1. monolayer MoTe2 in contact with Au(111): ML-r²SCAN+rVV10 unrelaxed work of adhesion 0.77 J/m²
2. monolayer GaTe on Ta(110): ML-r²SCAN+rVV10 unrelaxed work of adhesion 1.58 J/m²
3. monolayer antimonene in contact with NiSi2(111): ML-r²SCAN+rVV10 unrelaxed work of adhesion 0.79 J/m²
4. monolayer MoSSe (Se side down) in contact with Sn(101): ML-r²SCAN+rVV10 unrelaxed work of adhesion 0.39 J/m²